According to ML-r²SCAN+rVV10, CaMg3Ge2O8 (P-1, no. 2) (absolute temperature 300 K) has a thermal-conductivity-weighted median phonon group velocity of 3.56 km s⁻¹.

According to ML-r²SCAN+rVV10, a film of W(110) on SrMoO4(001) (remark: this method failed a lab check) has an equilibrium wetting angle θeq of 127 degrees.